{"compound": "Sn", "space_group": "I41/amd, tetragonal", "system": "single magnesium impurity atom", "method": "ML-DFT (r2SCAN)", "solution enthalpy referenced to the pure solute element [eV]": 0.01}